| Formula | Space group | Case | Functional | Remark | Result |
|---|---|---|---|---|---|
| rhombohedral InF₃ (101̄4)/trigonal Mg₄Ta₂O₉ (0001) interface | - | - | ML-r²SCAN+rVV10 with HSE06 band edges | - | VBO (InF₃ relative to Mg₄Ta₂O₉) -2.6 eV |
| monoclinic CuGaW₂O₈ | #15 | 300 K | ML-r²SCAN | - | lattice thermal conductivity κ_pure of isotopically pure material 4 W/m-K |
| In0.375Al0.625As/In0.3125Al0.1875Ga0.5As0.4375P0.5625 on InP(001) | - | - | ML-HSE06 + spin-orbit coupling | this method failed a lab check | VBO (In₀.₃₇₅Al₀.₆₂₅As relative to In₀.₃₁₂₅Al₀.₁₈₇₅Ga₀.₅As₀.₄₃₇₅P₀.₅₆₂₅) -0.1 eV |
| Al9B3As2P10 | P3m1 | - | ML-r²SCAN | - | hole eff. mass 0.7 m₀ |